Machine-learning estimates for materials that may not exist:

amorphous Ga8Se92 by ML-r2SCAN+D3 (remark: a learned potential made the glass) → estimated E_g (without band tails) 1.4 eV
CaFe2O4-type SrIn₂O₄, Sn_In by ML-r2SCAN with HSE06 band edges (remark: further charges may be stable) → (+1/0) level relative to the valence band maximum 3.5 eV
Ti₃BN(110) slab (Pnma) by ML-DFT-r2SCAN → work function φ 3.5 eV
cubic Au(110)/orthorhombic CaPtO₃(010) by ML-r2SCAN+rVV10 (remark: this method failed a lab check) → work of separation 1.6 J m⁻²
LaAlSe₃ (P2₁2₁2) by ML-r2SCAN and r2SCAN+rVV10 → static dielectric constant 17
K₃ZrH₈ (I4̄2m) by ML-DFT-r2SCAN → hole effective mass 6 m_0
Y₅Te₂O₁₂ (C2/c), v_Y migration, ion charge: 3, path: the easiest by ML-r2SCAN+U on a learned potential's paths → E_mig 2.8 eV
Ba₂La₂Cr₃MoO₁₂(001) slab (C2/m), from the bulk band edges by ML-r2SCAN+U → valence band maximum below the vacuum level 3.0 eV
Pbcm PbO(100) on I4/mmm Rb2CaH4(001) by ML-r2SCAN+rVV10 with HSE06 band edges → valence-band offset (PbO minus Rb₂CaH₄) -0.2 eV
TlCoAsO₄ (P2₁/m) by ML-DFT-r2SCAN → modulus of rigidity 12 GPa
SrMgCu₁₀ (Pmmm), neutral v_Mg, at the Mg-rich extreme by ML-DFT-r2SCAN → E_form 1.9 eV
TaNi₄Al₅ (P4/mmm), single Ni ↔ Ta site swap, charge: 0 by ML-DFT-r2SCAN → energy required to interchange two atoms on nearby lattice sites 1.3 eV